Estimates for ideal, clean interfaces

ML-estimated r2SCAN+rVV10 gives Pbcn V2C(010) on P63/mmc V2AlC(0001) a W_sep of 5.2 J m⁻².
ML-estimated r2SCAN+rVV10 predicts that the MgTiO3(0001) (ilmenite type)–Mg(0001) interface (remark: this method failed a lab check: a work of adhesion's change between two substrates) has a W_sep of 0.7 J m⁻².
ML-estimated r2SCAN+rVV10 predicts that Re(0001) on SnO(001) (litharge structure) (remark: this method failed a lab check: a work of adhesion's change between two substrates) has a W_sep of 1.6 J m⁻².
ML-estimated r2SCAN+rVV10 gives P-3m1 Ag2F(01-11) on I41/amd CaCrO4(100) (remark: this method failed a lab check: work of separation) a W_sep of 0.9 J m⁻².
ML-estimated r2SCAN+rVV10 predicts that MgO(100) [Fm-3m] on ZnIn2Se4(100) [I-4] has a W_sep of 0.2 J m⁻².
ML-estimated r2SCAN+rVV10 gives NiB(110) [Cmcm] on NdMg2(111) [Fd-3m] a W_sep of 3.4 J m⁻².
ML-estimated r2SCAN+rVV10 gives Pm-3m BaSnO3(110) on I-42d CuAlTe2(110) a W_sep of 1.5 J m⁻².
ML-estimated r2SCAN+rVV10 gives Zr(10-10) [P63/mmc] on NbPd3(112) [I4/mmm] a W_sep of 3.9 J m⁻².
ML-estimated r2SCAN+rVV10 gives the WB(112) (α-MoB type)–Pb(111) interface (remark: this method has passed no lab check, and failed one on pairs that react) a W_sep of 1.6 J m⁻².
ML-estimated r2SCAN+rVV10 gives Ba2ZnBi2(110) [Ibam] on TlInSe2(100) [I4/mcm] a W_sep of 0.6 J m⁻².
ML-estimated r2SCAN+rVV10 gives P63/mmc C(0001) on Pnma AlO2H(100) (remark: this method failed a lab check: work of separation) a W_sep of 0.3 J m⁻².
ML-estimated r2SCAN+rVV10 predicts that W(110) [Pm-3n] on AlN(10-10) [P63mc] (remark: this method failed a lab check: work of separation) has a W_sep of 2.8 J m⁻².
ML-estimated r2SCAN+rVV10 gives PdGe(101) [Pnma] on Al(100) [Fm-3m] a W_sep of 2.4 J m⁻².
ML-estimated r2SCAN+rVV10 gives InSb(110) [F-43m] on Rb2S3(110) [Cmc21] a W_sep of 0.3 J m⁻².
ML-estimated r2SCAN+rVV10 gives Cmc21 Ge2ON2(100) on Fm-3m K2O(111) a W_sep of 1.2 J m⁻².
ML-estimated r2SCAN+rVV10 gives I4/mcm Mo2B(001) on R-3m NaN3(01-12) (remark: this method failed a lab check: work of separation) a W_sep of 0.9 J m⁻².
ML-estimated r2SCAN+rVV10 gives I4/mmm BaO2(110) on F-43m TiNiSn(110) a W_sep of 1.6 J m⁻².
ML-estimated r2SCAN+rVV10 predicts that Ta2N(11-2-1) [P-31m] on Ti2InN(0001) [P63/mmc] has a W_sep of 4.8 J m⁻².
ML-estimated r2SCAN+rVV10 gives Fm-3m Ag(100) on P63/mmc Al5C3N(0001) (remark: this method failed a lab check: work of separation) a W_sep of 1.3 J m⁻².
ML-estimated r2SCAN+rVV10 predicts that CuCl(111)A [F-43m] on Li3P(0001) [P63/mmc] has a W_sep of 0.9 J m⁻².
ML-estimated r2SCAN+rVV10 gives Fm-3m NbN(100) on Pm-3m LaMg(100) a W_sep of 1.8 J m⁻².
ML-estimated r2SCAN+rVV10 gives YZn(110) [Pm-3m] on CuAl(10-1) [C2/m] a W_sep of 2.6 J m⁻².
ML-estimated r2SCAN+rVV10 gives Nb4N5(100) [I4/m] on Ba3In2O6(001) [I4/mmm] (remark: this method failed a lab check: work of separation) a W_sep of 1.7 J m⁻².
ML-estimated r2SCAN+rVV10 predicts that Pb(001) on Si3N4(10−10) (α-silicon nitride structure) (remark: this method failed its lab check) has a W_sep of 1.3 J m⁻².
ML-estimated r2SCAN+rVV10 gives LaGaO3(110) [Pnma] on MgSiN2(010) [Pna21] a W_sep of 2.2 J m⁻².
ML-estimated r2SCAN+rVV10 gives HoRh(110) [Pm-3m] on LaSF(001) [P4/nmm] (remark: this method failed a lab check: work of separation) a W_sep of 1.6 J m⁻².
ML-estimated r2SCAN+rVV10 predicts that TaN(11-20) [P-6m2] on AgGaTe2(101) [I-42d] (remark: this method failed a lab check: work of separation) has a W_sep of 1.7 J m⁻².
ML-estimated r2SCAN+rVV10 gives the NbN(001) (rock salt type)–TiAl(101) interface (remark: this method has passed no lab check, and failed one on pairs that react) a W_sep of 2.4 J m⁻².
ML-estimated r2SCAN+rVV10 predicts that Ag(110) [Fm-3m] on MoTe2(001) [P21/m] has a W_sep of 0.9 J m⁻².
ML-estimated r2SCAN+rVV10 predicts that Fm-3m Cu(100) on I4/mcm Nb5Si3(110) has a W_sep of 3.6 J m⁻².
ML-estimated r2SCAN+rVV10 predicts that La(0001) [P63/mmc] on Ni2In3(10-10) [P-3m1] has a W_sep of 2.6 J m⁻².
ML-estimated r2SCAN+rVV10 gives CoAl(100) [Pm-3m] on Pt3Si(11-1) [C2/m] a W_sep of 4.6 J m⁻².